Estimates, from a fitted model

# ML-estimated bulk modulus B [GPa]; ML-estimated formation enthalpy [eV per atom]; ML-estimated coefficient of linear thermal expansion [10⁻⁶/K]
O0.71Ti0.29 = 170, -3.1, 7.7
Dy2AlCoO6 = 210, -3.2, 8.8
Li0.67Ni0.1Co0.9O2 = 120, -1.6, 13.0
Cs4SnBr6 = 11, -1.7, 38.3
Hf3As2O3 = 140, -2.6, 9.3
Cs3FeO3 = 33, -1.6, 23.2
CaNiVO4F = 90, -2.6, 10.4
GeO = 40, -1.4, 15.5
YbCu4Ga7.96P0.04 = 100, -0.28, 17.5
LuMnF3 = 90, -3.4, 11.9
Zr0.7Sc0.3Al3 = 100, -0.51, 13.4
Pd0.229Nb0.687B2 = 260, -0.64, 7.4
Pmc2_1 BaO3Na4 = 52, -1.8, 23.4
Ti0.15V0.85 = 150, -0.04, 8.9
Fd-3m Zr0.72Mn2.28 = 120, -0.19, 14.3
RbCr3Os = 68, 0.17, 15.2
BiTeCl0.95I0.05 = 27, -0.55, 20.2
BaNi2As1.8P0.2 = 67, -0.73, 15.1
RbSmF4 = 49, -4.0, 19.3
Sr2SnPbO6 = 140, -2.3, 9.6
Te2MoBr12 = 12, -0.45, 33.4
LiP3 = 32, -0.35, 11.3
AlN0.55Sn0.45Zr2 = 130, -1.0, 8.7
LiPrNb4O12 = 130, -3.0, 8.8
CuH6Ir5C7 = 90, 0.09, 12.7
Na2Pt2P = 75, -0.58, 20.1
CoCrZrSi = 170, -0.53, 8.9
CrAs2 = 120, -0.22, 11.8
BTa0.9W0.1 = 310, -0.78, 5.7
Er3Y13S24 = 76, -2.4, 10.8
Y2Ho = 41, -0.08, 9.7
CsFeSi2O6 = 57, -2.7, 9.0